We used a machine-learned model to estimate what the named method would give for every value below; these are not calculations or measurements. Some random noise has been added.

ML-HSE06 | monolayer WSe2 with an added H atom on top of the layer sitting right next to one Nb atom in place of a host W atom | pairing energy (isolated neutral defects minus neutral pair, positive if bound) | about 2.1 eV
Evaluating the pair binding energy (neutral charge states, negative if unbound) for the 1NN complex of Pd at a site normally held by Al with one Na atom in place of a host Al atom in AlAs (F-43m) with ML-HSE06 gives 0.5 eV.
The ML-HSE06 number for the defect-pair binding energy of α-Al2O3 containing Sn at a site normally held by Al and an extra vanadium atom between lattice sites as nearest neighbours (remark: all defects neutral) is 0.2 eV.
The table lists the ML-HSE06 defect-pair binding energy (all species neutral, positive for attraction) for CeO2 containing one Au atom in an interstitial position and substitutional Si on the O site as nearest neighbours as about 1.1 eV.
Applied to the Li_i defect and S at a site normally held by O side by side in LaAlO3 (R-3c), ML-HSE06 gives the pair binding strength (energy by which the neutral pair lies below its separate neutral constituents) as 0.7 eV.
ML-HSE06 | one H atom in an interstitial position in the first coordination shell of N occupying one Te site in ZnTe | complex binding energy (sum of the two neutral formation energies minus that of the neutral pair) | 3.2 eV
For reference, the ML-HSE06 pair binding energy (energy of the isolated neutral defects minus that of the neutral pair) for a defect pair in monoclinic HfO2 with S at a site normally held by O next to C at a site normally held by Hf is about 1.1 eV.
In the case of an extra W atom between lattice sites as a nearest neighbour of the Zr_i defect in anatase TiO2, the neutral binding energy (referenced to the two isolated neutral defects, positive if pairing is favoured) from ML-HSE06 is about -0.45 eV.
In this work, the complex binding energy (sum of the two neutral formation energies minus that of the neutral pair) for Co at a site normally held by C and an extra B atom between lattice sites on neighbouring sites in C at the ML-HSE06 level is about 5.91 eV.
The entry for a defect pair in InP with Cr occupying one In site next to an interstitial Cl atom records the ML-HSE06 binding energy (neutral pair relative to its separate neutral parts, positive if bound) as 0.7 eV.
Entry for Zr occupying one Mo site directly beside a single Y atom replacing Mo in monolayer MoS2: ML-HSE06 binding energy (cost of moving the two defects far apart, all species neutral) = 0.60 eV.
Going by ML-HSE06, the binding energy (separated minus paired, all defects neutral) for an adsorbed Al atom paired with one Ni atom in place of a host W atom at nearest-neighbour distance in monolayer WSe2 should be about 3.0 eV.
ML-HSE06 puts the binding energy for bulk 2H-WS2 containing an extra Ni atom between lattice sites and Mn on the W sublattice as nearest neighbours (remark: all defects neutral) at about 0.96 eV.
The ML-HSE06 number for the pair binding energy (energy of the isolated neutral defects minus that of the neutral pair) of interstitial Cl and one Co atom in an interstitial position side by side in rutile SnO2 is 2.54 eV.
If ML-HSE06 is used for substitutional C on the As site directly beside substitutional Sc on the Ga site in In0.5Ga0.5As, with In and Ga in alternate (001) planes (the real alloy is mostly random), the resulting pair binding strength (energy by which the neutral pair lies below its separate neutral constituents) is 0.8 eV.
ML-HSE06 | monolayer WSe2 with Mg substituting for W sitting right next to Bi occupying one Se site (remark: all defects neutral) | defect-defect binding energy | 1.1 eV
Within ML-HSE06, the neutral complex binding energy for InGaAs2 containing one C atom in place of a host As atom and the Se-on-As substitution as nearest neighbours comes to 0.8 eV.
ML-HSE06 puts the pair binding energy for interstitial Fe and substitutional Au on the Zn site side by side in wurtzite ZnO (remark: all defects neutral) at 3.33 eV.
